Calculated results with some random noise added

zinc-blende GaAs (F-43m), Cu at a Ga site paired with Zn on the Ga site
functional: approximate HSE06
binding energy with the Fermi level at mid-gap: -0.57 eV

wurtzite AlN, vacancy on the Al sublattice and the S_N substitutional defect on neighbouring sites
functional: approximate HSE06
remark: S_N–v_Al can rearrange into a lower defect; v_Al can rearrange into a lower defect
binding energy (positive if they attract) (S_N(+1) + v_Al(-3) → S_N–v_Al(-2)): 3.06 eV

wurtzite GaN, As_N-Li_Ga pair
functional: approximate HSE06
remark: As_N–Li_Ga(+4) can rearrange into a lower defect; As_N–Li_Ga(+4) may not be converged; As_N–Li_Ga can rearrange into a lower defect; a lower state of As_N–Li_Ga(+4) may be missing
binding energy of the +4 complex: 4.62 eV

alpha-Al2O3 (R-3c), Cu_i interstitial beside a Mg_Al substitution
functional: approximate HSE06
remark: Mg_Al–Cu_i can rearrange into a lower defect
complex binding energy for total charge +1: 0.88 eV

germanium, complex of an Al_Ge substitution and substitutional In on the Ge sublattice
functional: approximate HSE06
binding energy of the -1 complex: -0.63 eV

3C-SiC, single Al atom replacing Si as a nearest neighbour of the C monovacancy
functional: approximate HSE06
remark: Al_Si(0) may not be converged
binding energy in the neutral charge state: 2.64 eV

silicon, interstitial O adjacent to a vacancy on the Si sublattice
functional: approximate HSE06
binding energy (positive if they attract) (v_Si(+1) + O_i(0) → v_Si–O_i(+1)): 1.66 eV

c-BN, Si-on-B substitution paired with an interstitial H atom at nearest-neighbour distance
functional: approximate HSE06
binding energy with pair and constituents neutral: 4.06 eV

zinc-blende SiGe, interstitial H as a nearest neighbour of the As-on-Si substitution, an ordered alloy
functional: approximate HSE06
remark: As_Si–H_i(0) can rearrange into a lower defect; As_Si–H_i can rearrange into a lower defect
binding energy with pair and constituents neutral: 1.66 eV

2H-WSe2 (P63/mmc), Mo on W's site next to a vacancy of Se
functional: approximate HSE06
binding energy of the complex formed via Mo_W(0) + v_Se(0) → Mo_W–v_Se(0): -0.26 eV

monoclinic HfO2, single Sr atom replacing Hf directly beside the Si_Hf substitutional defect
functional: approximate HSE06
remark: some electrons of Si_Hf–Sr_Hf(-4) may be the host's own; some electrons of Si_Hf(-2) may be the host's own
complex binding energy with E_F at the conduction band's bottom: -0.05 eV

monoclinic ZrO2, single Y atom replacing Zr in the first coordination shell of substitutional C on the O site
functional: approximate HSE06
binding energy for E_F pinned at mid-gap: 1.58 eV

In0.5Ga0.5As, with In and Ga in alternate (001) planes (the real alloy is mostly random), complex of Si substituting for In and an extra, interstitial H atom
functional: approximate HSE06
binding energy of the neutral pair: 0.05 eV

bixbyite In2O3, Al_In-Al_In complex
functional: approximate HSE06
binding energy (positive if they attract) (Al_In(0) + Al_In(0) → Al_In–Al_In(0)): -0.32 eV

HfZrO4 (Pc), Ta on Hf's site next to a vacancy of O, an ordered alloy
functional: approximate HSE06
remark: some electrons of Ta_Hf–v_O(-5) may be the host's own; Ta_Hf–v_O(-5) may not be converged; some electrons of Ta_Hf(-3) may be the host's own
stabilization energy of the pair in Ta_Hf(-3) + v_O(-2) → Ta_Hf–v_O(-5): 0.74 eV

rhombohedral perovskite LaAlO3, nearest-neighbor pair of a nitrogen atom occupying an oxygen site and a Ca_La substitution
functional: approximate HSE06
remark: Ca_La–N_O(+6) may not be converged
binding energy of the pair in charge state +6: 2.16 eV

zinc-blende GaSb, H_i-H_i pair
functional: approximate HSE06
binding energy evaluated at mid-gap: 1.74 eV

2H-MoS2 (P63/mmc), C on S's site next to a vacancy of S
functional: approximate HSE06
binding energy for E_F pinned at mid-gap: 1.17 eV

InGaZnO4 (P2/m), Hf at a site normally held by In directly beside the Ga-on-Zn substitution, an ordered alloy
functional: approximate HSE06
binding energy evaluated at the valence band's top: -0.63 eV

diamond, As at a site normally held by C as a nearest neighbour of a vacancy left by a missing C atom
functional: approximate HSE06
binding energy at E_F = the conduction band's bottom: 10.45 eV

alpha-quartz SiO2 (P3221), B_Si-K_i pair
functional: approximate HSE06
remark: the host may rearrange around B_Si–K_i(-2); some electrons of B_Si–K_i(-2) may be the host's own; the host may rearrange around K_i(-1)
charge-conserving binding energy for B_Si(-1) + K_i(-1) → B_Si–K_i(-2): -0.99 eV

rutile GeO2, Sb on Ge's site next to a vacancy of O
functional: approximate HSE06
binding energy of the +1 complex: 1.52 eV

cubic CdTe, Cd vacancy adjacent to the P-on-Te substitution
functional: approximate HSE06
remark: P_Te–v_Cd(+3) can rearrange into a lower defect; P_Te–v_Cd can rearrange into a lower defect; the host may rearrange around P_Te(+1)
energy gain upon P_Te(+1) + v_Cd(0) + 2 h⁺ → P_Te–v_Cd(+3): 1.68 eV